Machine-learning estimates, not calculations

crystal & theory & remark & work of separation [J m⁻²] \\
\hline
R$\bar{3}$c Ga$_{2}$O$_{3}$(0001) on a R$\bar{3}$m Bi$_{2}$GeTe$_{4}$(0001) substrate & estimated r2SCAN+rVV10 & - & 0.4 \\
P6$_{2}$22 NbSi$_{2}$(0001) on a Fm$\bar{3}$m Pd(110) substrate & estimated r2SCAN+rVV10 & - & 4.3 \\
film of I4/mcm Ta2Si(101) on I-42m Cu2ZnGeS4(103) & estimated r2SCAN+rVV10 & this method failed a lab check: work of separation & 2.7 \\
Fm$\bar{3}$m Au(111) on a Fm$\bar{3}$m GeTe(100) substrate & estimated r2SCAN+rVV10 & this method failed a lab check: work of separation & 1.2 \\
C2/c Pd$_{5}$B$_{2}$(201) on a Pm$\bar{3}$m HoHg(111) substrate & estimated r2SCAN+rVV10 & - & 3.3 \\
P6$_{3}$/mmc Nb$_{2}$GaC(10$\bar{1}$0) on a Fd$\bar{3}$m HfW$_{2}$(110) substrate & estimated r2SCAN+rVV10 & - & 3.7 \\
Pm$\bar{3}$m TiRe(110) on a Fm$\bar{3}$m SrSe(100) substrate & estimated r2SCAN+rVV10 & this method failed a lab check: work of separation & 1.4 \\
I41/a BaAu2O4(100) on Pna21 MgGeN2(100) & estimated r2SCAN+rVV10 & - & 2.1 \\
Mo(110)/LaOBr(001) interface & estimated r2SCAN+rVV10 & this method failed a lab check: a work of adhesion's change between two substrates & 0.6 \\
Pm$\bar{3}$m TmAu(110) on a Pnma BaCeO$_{3}$(001) substrate & estimated r2SCAN+rVV10 & this method failed a lab check: work of separation & 2.1 \\
P$\bar{3}$m1 Ni$_{2}$In$_{3}$(0001) on a R3m InSe(0001) substrate & estimated r2SCAN+rVV10 & this method failed a lab check: work of separation & 0.4 \\
Ru(0001)/TaSi$_{2}$(11$\bar{2}$1) interface & estimated r2SCAN+rVV10 & this method has passed no lab check, and failed one on pairs that react & 5.2 \\
C2/m Nb$_{6}$C$_{5}$(110) on a R$\bar{3}$m Pt$_{2}$Te$_{3}$(0001) substrate & estimated r2SCAN+rVV10 & - & 1.6 \\
Ca(111) on Sb2O3(100) (valentinite structure) & estimated r2SCAN+rVV10 & this method failed a lab check: a work of adhesion's change between two substrates & 0.8 \\
C2/m NbAs$_{2}$(20$\bar{1}$) on a F$\bar{4}$3m GaAs(110) substrate & estimated r2SCAN+rVV10 & this method failed a lab check: work of separation & 1 \\
Pm-3m Ni3Si(110) on P63mc MoN(10-10) & estimated r2SCAN+rVV10 & - & 3.7 \\
Fm$\bar{3}$m Cu(100) on an Ibam V$_{6}$Si$_{5}$(011) substrate & estimated r2SCAN+rVV10 & - & 3 \\
Pm-3n W(100) on P63/mcm Ti5Si3(10-10) & estimated r2SCAN+rVV10 & - & 5.2 \\
Im$\bar{3}$m Li(110) on an I$\bar{4}$2d CuAlS$_{2}$(101) substrate & estimated r2SCAN+rVV10 & this method failed a lab check: work of separation & 1.4 \\
Pnma Sr3GeO(100) on P-4m2 InGaP2(100) [zincblende (110)] & estimated r2SCAN+rVV10 & - & 1.2 \\
Sn(100)/Mo$_{2}$C(111) interface & estimated r2SCAN+rVV10 & this method has passed no lab check, and failed one on pairs that react & 2.5 \\
I4/mmm Ca4P2O(001) on I-42d SiO2(110) & estimated r2SCAN+rVV10 & - & 1.9 \\
R-3 Te4O9(0001) on Pnma BaSi2O5(100) & estimated r2SCAN+rVV10 & - & 0.6 \\
Ir(001) on AlF3(10−10) (rhombohedral trifluoride structure) & estimated r2SCAN+rVV10 & this method failed a lab check: a work of adhesion's change between two substrates & 0.3 \\
Fm$\bar{3}$m Ag(100) on a Pm$\bar{3}$m LaPd$_{3}$(100) substrate & estimated r2SCAN+rVV10 & - & 3.2 \\
P6$_{3}$/mmc Ta$_{3}$AlC$_{2}$(0001) on an I$\bar{4}$2d AgInS$_{2}$(110) substrate & estimated r2SCAN+rVV10 & this method failed a lab check: work of separation & 2.8 \\
Fm$\bar{3}$m Au(111) on a Fm$\bar{3}$m NaI(110) substrate & estimated r2SCAN+rVV10 & this method failed a lab check: work of separation & 0.6 \\
C2/m TiO(201) on a Pm$\bar{3}$m TmAu(110) substrate & estimated r2SCAN+rVV10 & - & 2.3 \\
P6$_{3}$mc Ru$_{7}$B$_{3}$(11$\bar{2}$0) on a P$\bar{3}$m1 HfS$_{2}$(0001) substrate & estimated r2SCAN+rVV10 & this method failed a lab check: work of separation & 1.4 \\
Ce(001)/diamond-structured C(111) interface & estimated r2SCAN+rVV10 & this method failed its lab check & 2.1 \\
P$\bar{3}$m1 NiTe$_{2}$(0001) on a P6/mmm CoSn(10$\bar{1}$0) substrate & estimated r2SCAN+rVV10 & - & 1.5 \\
Cmce Ga(100) on Pm-3m Na3OCl(100) & estimated r2SCAN+rVV10 & this method failed a lab check: work of separation & 1.1 \\